Learned estimates of DFT results for real and hypothetical materials (not first-principles results):

* rubidium nickel cobalt sulfide Rb$_2$Ni$_2$CoS$_4$ (space group Fmmm, No. 69): ML-r2SCAN+D4 ΔE$_f$ -0.83 eV/atom
* Cu12MgGe3Se16 (space group Immm): ML-r²SCAN ΔE$_f$ -0.30 eV/atom